Estimates, from a fitted model

For each compound: ML-estimated energy of formation [eV/atom]; ML-estimated melting point [K]; ML-estimated volume modulus [GPa]; ML-estimated Debye temperature [K]; ML-estimated thermal conductivity [W/(m K)]
Zr₂PtF₁₂: -3.12 815 22.9 267 1.68
Ca2Se3: -1.71 1324 45.0 256 1.72
V₀.₉₂Sb₀.₈₉₂₄As₀.₀₂₇₆O₄: -2.01 1484 107 490 5.1
Cd₂Ge (space group Fm3̄m, cubic): 0.01 719 59 230 17.6
Ti₇C₃: -0.71 2339 155 570 24.2
Si₃Pt₅: -0.64 1563 219 279 51
Nb4Hg: 0.03 1773 162 262 21.5
O₄Sc₁₇Si₂: -1.42 1973 94 456 3.09
CaFe12O19: -1.82 1715 198 585 6.9
Ho₃Se₄: -2.10 1997 76 238 4.38
Si₃Sb₂As₂Se₁₂: -0.33 796 21.1 175 0.81
Rb₆ZnRe₃Bi₂Cl₂₆: -1.40 665 15.7 148 0.456
AlAg₃F₆ (space group P2₁/c, monoclinic): -2.24 882 66 250 1.01
KBrO₂F₂: -1.14 485 16.5 211 0.84
Li3TbAl3HO7: -2.98 1645 106 605 2.59
Ta₈Br: -0.18 2513 168 244 9.5